Every entry in this file is a machine-learned estimate of what the listed functional would return, not a calculated or measured result. Some random noise has been added.

The dopant segregation energy for substitutional Mg on the Si site at the boundary between SiGe(110) and a film of V3Ge (relaxed from COD 1538974) (remark: an idealized interface), according to ML-estimated r2SCAN meta-GGA, is about -1.41 eV.
The ML-estimated r2SCAN meta-GGA number for the segregation energy (best interface site versus semiconductor bulk, negative values favour pile-up) of an extra Ag atom between lattice sites at the interface of amorphous Tb2O3 on Si(001) (remark: an idealized interface; a learned potential made the glass) is -1.4 eV.
In the ML-estimated r2SCAN meta-GGA description of one Be atom in place of a host Si atom at the buried interface of La (fcc)-covered SiGe(001) (remark: an idealized interface), the best-site segregation energy (interface minus semiconductor interior) is -1.6 eV.
With exchange and correlation described by ML-estimated r2SCAN meta-GGA, the interface segregation energy (referenced to the dopant inside the semiconductor, negative if the best interface site attracts it) for Sb occupying one Si site at the interface of ReSi on SiGe(001) (remark: an idealized interface) is -0.9 eV.
The ML-estimated r2SCAN meta-GGA functional places the interface segregation energy (lowest-energy interface site minus semiconductor bulk site) for one S atom in an interstitial position in the interfacial region of C49-TiSi2/Ge(110) (remark: an idealized interface) at -2.8 eV.
We consider substitutional Be placed at the Ni2Ge (Co2Si type)-on-Si(110) interface (remark: an idealized interface), for which the ML-estimated r2SCAN meta-GGA segregation energy per dopant atom is -2.0 eV.
Next is an interstitial Mo atom at an interface site in the Zn/Si(001) stack (remark: an idealized interface), where ML-estimated r2SCAN meta-GGA puts the best-site segregation energy at about -1.32 eV.
ML-estimated r2SCAN meta-GGA predicts the interface segregation energy for Ga occupying one Ge site at the interface of HfSn on Ge(001) (remark: an idealized interface) to be about -0.74 eV.
Note on a substitutional Al atom at the La3Se4 (relaxed from COD 1537932)/Ge(001) interface (remark: an idealized interface): solute segregation energy (energy with the dopant at its preferred interface site less that with it in the semiconductor) with ML-estimated r2SCAN meta-GGA is about -0.9 eV.
For the dopant segregation energy of the Sb_Si substitutional defect at the Al/SiGe(001) interface (remark: an idealized interface), ML-estimated r2SCAN meta-GGA yields about -1.1 eV.
